Surrogate-model predictions for real and hypothetical materials (not simulated directly).

ML-HSE06 + SOC run on In0.3125Al0.3125Ga0.375As0.5Sb0.5–In0.75Al0.25P0.3125Sb0.6875 heterointerface, pseudomorphic on InAs(001) (remark: this method failed a lab check) finished: conduction band lineup (In0.75Al0.25P0.3125Sb0.6875 measured from In0.3125Al0.3125Ga0.375As0.5Sb0.5) = 0.07 eV
ML-HSE06 + SOC run on GaP1−xSbx (x = 0.75)–In0.1875Al0.6875Ga0.125As heterointerface, pseudomorphic on In0.5Al0.5As0.375P0.625(001) (remark: this method failed a lab check) finished: conduction band lineup (In0.1875Al0.6875Ga0.125As measured from GaP0.25Sb0.75) = -0.03 eV